Estimated by a model fitted to DFT

Crystal; Theory; Remark; Work of separation [J/m²]
Pm-3m TiRe(100) grown on R-3m Ti8C5(01-12); ML-estimated r2SCAN+rVV10; -; 6.4
P-6m2 WC(10-10) grown on Fm-3m Co2MnAl(110); ML-estimated r2SCAN+rVV10; -; 4.6
P-62m TaN(10-10) grown on R-3c InF3(0001); ML-estimated r2SCAN+rVV10; this method failed a lab check: work of separation; 2.4
P63/mmc InSe(0001) grown on P42/mnm TiO2(101); ML-estimated r2SCAN+rVV10; -; 0.3
P63/mmc Sm(0001) grown on R-3m MgB9N(0001); ML-estimated r2SCAN+rVV10; this method failed a lab check: work of separation; 2.6
P4/mmm K2PtCl4(001) grown on Aea2 Si2CN4(100); ML-estimated r2SCAN+rVV10; -; 0.2
P42/mnm MoO2(001) grown on Pbcn Mo2C(111); ML-estimated r2SCAN+rVV10; -; 3.1
Pnma IrGe(101) grown on I4/mcm W2B(101); ML-estimated r2SCAN+rVV10; -; 4.3
P63/mmc Ru(10-10) on Fm-3m NbN(100); ML-estimated r2SCAN+rVV10; -; 3.8
Au(111) on SrVO3(110) (cubic perovskite structure); ML-estimated r2SCAN+rVV10; this method has passed no lab check, and failed one on pairs that react; 0.8
I4/mcm Ta2Si(112) grown on P3112 V6C5(0001); ML-estimated r2SCAN+rVV10; -; 5.4
R-3m NaYS2(0001) grown on R-3m Th3N4(0001); ML-estimated r2SCAN+rVV10; -; 0.6
P42/mnm V8N(100) grown on Pnnm PtGe2(110); ML-estimated r2SCAN+rVV10; -; 4.4
P4/nmm PrSF(001) grown on I-43m Ca4Al6O13(100); ML-estimated r2SCAN+rVV10; -; 0.9
Cmcm Pd3Te2(010) on R-3m KLaS2(10-14); ML-estimated r2SCAN+rVV10; this method failed a lab check: work of separation; 0.9
P6/mmm CoSn(10-10) grown on Pnma Ru4Si3(001); ML-estimated r2SCAN+rVV10; -; 4.3
Sc(0001)/ZrN(110) interface; ML-estimated r2SCAN+rVV10; this method has passed no lab check, and failed one on pairs that react; 3.7
P63/mmc Ti(0001) on C2/m TaSb2(001); ML-estimated r2SCAN+rVV10; -; 3.9
R-3m Ba2PCl(01-12) grown on F-43m CuBr(111)A; ML-estimated r2SCAN+rVV10; -; 0.5
R-3m Ti5Al2C3(0001) grown on P6/mmm BaAg5(0001); ML-estimated r2SCAN+rVV10; -; 3.1
P-3m1 Zr5Te6(10-10) grown on P63/mmc Ti(10-10); ML-estimated r2SCAN+rVV10; -; 2.5
I-4 Cu2ZnGeTe4(100) grown on F-43m CuI(100); ML-estimated r2SCAN+rVV10; -; 0.5
Cmcm TiSi2(010) grown on Im-3m Nb(110); ML-estimated r2SCAN+rVV10; -; 4.6
La(001)/ZnF2(110) interface; ML-estimated r2SCAN+rVV10; this method failed a lab check: a work of adhesion's change between two substrates; 2.3